Values estimated by a neural network

| Compound | Space group | Theory | Predicted band gap [eV] |
|---|---|---|---|
| Ba3Sc2O5Cl2 | I4/mmm | ML-GW (G₀W₀@r2SCAN) | 6.1 |
| Sr2Cu(PO4)2 | I-4 | ML-hybrid DFT (HSE06) | 4.0 |
| H2K2S | I4/mmm, no. 139 | ML-evGW0 | 6.4 |
| In4C3H10SF12 | Cm | ML-hybrid DFT (HSE06) | 2.9 |